ML-r²SCAN gives InV2Mn2Ca2O12 (No. 2) a log moment slope with log volume of 0.24.
ML-r²SCAN+rVV10 and r²SCAN gives ordered In0.125Al0.875As (No. 216) a highest polar longitudinal frequency of 390 cm-1.
ML-r²SCAN+rVV10 predicts that the indium bromide In4Br7 (No. 166) has a distance to the next valence band of 0.004 eV.
ML-r²SCAN gives the barium iron silicide BaFeSi (No. 129) a size of the spin polarisation at Fermi level of 0.7 %.
ML-r²SCAN gives Ir2Ga intermetallic (No. 55) a colour CIELAB (L*) of 81.7.
ML-r²SCAN gives CaMg5 intermetallic (No. 65) a width of hyperbolic range of 0.000 eV.
ML-r²SCAN shifted to the HSE06 gap predicts that LiTeF5 (No. 160) has a refractive index at 589 nm (along c) of 1.55.
ML-r²SCAN predicts that the tantalum gallium carbide Ta5Ga2C (No. 12) has a cohesive energy of 7.07 eV/atom.